Within ML-r²SCAN+rVV10, glassy Zn<sub>0.49</sub>In<sub>0.3</sub>Sn<sub>0.21</sub>O<sub>1.36</sub> (remark: a learned potential made the glass) is found to have a per-atom formation energy of -1.7 eV per atom.
the VS<sub>2</sub>/single-layer MoSSe (S side down) junction was studied in ML-r²SCAN+rVV10, where its work of adhesion W<sub>adh</sub> for rigid separation equals 0.3 J m-2.
Al2 Cu6 Mg1 (P4/mmm) was studied in ML-r2SCAN meta-GGA, where its bulk modulus B equals 119 GPa.
Within ML-HSE06 hybrid DFT, Na1 O8 Sb1 V2 (C2/m) is found to have a predicted band gap E<sub>g</sub> of 4.3 eV.
a (110)-oriented Ca2 Mg1 P2 surface (Cmc2<sub>1</sub>) was studied in ML-RPBE, where its E<sub>ads</sub> of CO (RPBE) equals -0.4 eV.
Within ML-r2SCAN meta-GGA, Sc4CoBi (C2/c) is found to have a plasma frequency of 1.5 eV.
Pm-3m KTaO3(110) on P-3m1 CaMg2Bi2(0001) was studied in ML-r²SCAN+rVV10 with HSE06 band edges, where its valence-band offset (film minus the substrate) equals -4.3 eV.
Within ML-r2SCAN meta-GGA, TiTa8U2 (C2/m) is found to have a predicted band gap E<sub>g</sub> of 0.0 eV.
Within ML-r²SCAN+U, La2 O8 V3 (C2/m) (remark: without LO-TO splitting) is found to have a maximum zone-center phonon frequency (no LO-TO splitting) of 648 1/cm.
Within ML-RPBE, a (001)-oriented Au3 B1 Ce1 surface (P4mm) is found to have a ΔE_S (RPBE) of -1.4 eV.
a (112)-oriented Ga1 Si3 Sr2 Zn4 surface (P-4m2) was studied in ML-r2SCAN meta-GGA, where its γ<sub>surf</sub> equals 0.8 J m-2.
Gd3 In3 O7 Se2 (Pnma) (300 K) was studied in ML-r2SCAN meta-GGA, where its lattice thermal conductivity without isotope scattering equals 2.8 W/m-K.